Learned estimates of DFT results (not first-principles results).

At the ML-r2SCAN with hybrid band edges level, a-Si0.8Pr0.2O1.9 on top of GaN (remark: a learned potential made the glass; this method failed a lab check; 4f levels left out) shows a conduction-edge offset (insulator minus the semiconductor) of 3.47 eV. According to ML-r2SCAN with hybrid band edges, amorphous Hf0.7Sc0.3O1.85 on InSb (remark: a learned potential made the glass; this method failed a lab check) has a conduction-edge offset (insulator minus the semiconductor) of 3.26 eV.